Surrogate-model predictions

Si3N4 [P6_3/m], Re_{i} diffusion, β-phase, +1 charge state
functional: ML-r2SCAN
migration barrier: 0.9 eV

Si-I, complex of Cr in an interstitial position and C in an interstitial position
functional: ML-HSE06
pairing energy for (C_{i}-Cr_{i})^{0} from C_{i}^{1-} + Cr_{i}^{1+} (positive if bound): 2.08 eV

w-AlN, complex of Fe on the Al site and Ca on the Al site
functional: ML-HSE06
remark: shallow levels aren't counted
transition level ε(0/1−) measured from the VBM: 1.31 eV

SnO [P4/nmm], I migration by the vacancy mechanism, tetragonal, on O's site, paired with a vacancy of O, charge +1
functional: surrogate r2SCAN
migration barrier: 2.01 eV

diamond-cubic Ge [Fd-3m], complex of Na in an interstitial position and Zn on a lattice site
functional: ML-estimated HSE06
pairing energy for (Zn_{Ge}-Na_{i})^{1-} from Zn_{Ge}^{2-} + Na_{i}^{1+} (positive if bound): 0.71 eV

SiGe [F-43m], Ba_{i} diffusion, ordered zinc-blende, +2 charge state
functional: estimated r2SCAN
migration barrier: 1.55 eV

ZrO2 [P4_2/nmc], Sn_{i} diffusion, tetragonal, neutral
functional: ML-estimated HSE06
migration barrier: 1.14 eV

4H-SiC [P63mc], interstitial Na next to interstitial O
functional: surrogate HSE06
pairing energy for neutral pair from neutral constituents (positive if bound): 0.73 eV

cubic GaP, complex of H in an interstitial position and F in an interstitial position
functional: ML-estimated HSE06
pairing energy for (F_{i}-H_{i})^{0} from F_{i}^{1-} + H_{i}^{1+} (positive if bound): 1.22 eV

rhombohedral LaAlO3, complex of Mg on the La site and Ga on the O site
functional: surrogate HSE06
pairing energy for (Ga_{O}-Mg_{La})^{1-} from Ga_{O}^{0} + Mg_{La}^{1-} (positive if bound): 1.05 eV

ZrSiO4 [I41/amd], Fe migration by the interstitial mechanism, zircon-type, charge +1
functional: ML-predicted r2SCAN
migration barrier: 0.41 eV

GeO2 [P4_2/mnm], Co_{i} diffusion, rutile, +2 charge state
functional: ML-predicted r2SCAN
migration barrier: 0.51 eV

HfZrO4 [Pc], complex of Li on the Hf site and Ga on the Hf site, chemically ordered alloy
functional: surrogate HSE06
remark: shallow levels aren't counted
transition level ε(1−/2−) measured from the VBM: 1.48 eV

Rh [Fm-3m], Zr–vacancy pair moving on the Rh sublattice, fcc
functional: ML-r2SCAN
migration barrier: 1.88 eV

SnO2 [P42/mnm], Ba migration by the interstitial mechanism, rutile, charge +2
functional: ML-estimated r2SCAN
migration barrier: 1.34 eV

m-HfO2, complex of Co in an interstitial position and Li on the Hf site
functional: ML-predicted HSE06
pairing energy for Fermi level in the middle of the gap (positive if bound): 2.68 eV

low quartz (SiO2), complex of the O self-interstitial and N on the O site
functional: ML-estimated HSE06
remark: shallow levels aren't counted
transition level ε(0/1−) measured from the VBM: 3.78 eV

anatase TiO2 [I41/amd], Al on Ti's site next to Re on Ti's site
functional: ML-estimated HSE06
pairing energy for (Al_{Ti}-Re_{Ti})^{1-} from Al_{Ti}^{1-} + Re_{Ti}^{0} (positive if bound): 0.06 eV

α-CaF2, complex of Re on the Ca site and C on the Ca site
functional: estimated HSE06
pairing energy for (C_{Ca}-Re_{Ca})^{3-} from C_{Ca}^{3-} + Re_{Ca}^{0} (positive if bound): 2.64 eV

GaSb [F-43m], S_{i} diffusion, zinc-blende, +2 charge state
functional: ML-predicted r2SCAN
migration barrier: 1.13 eV

BAs [F-43m], Zr_{i} diffusion, zinc-blende, +2 charge state
functional: estimated HSE06
migration barrier: 2.1 eV

hexagonal GaN, complex of a vacant Ga site and Li on the Ga site
functional: estimated HSE06
remark: shallow levels aren't counted
transition level ε(2−/3−) measured from the VBM: 2.37 eV

wurtzite ZnO [P63mc], Mg on Zn's site next to interstitial Cl
functional: ML-predicted HSE06
pairing energy for neutral pair from neutral constituents (positive if bound): 0.13 eV

MgO [Fm-3m], C–vacancy pair moving on the Mg sublattice, rock-salt, -2 charge state
functional: ML-estimated r2SCAN
migration barrier: 2.61 eV